Neural-network predictions for possibly hypothetical materials (not simulated directly)

compound, symmetry, method, result
O2 Os1, P4_2/m, ML-r2SCAN+U, mean phonon frequency 411 cm-1
La1 Ni9 Te2, P4/mmm, ML-DFT (r2SCAN), interband ε2 (1.25 eV) 35.5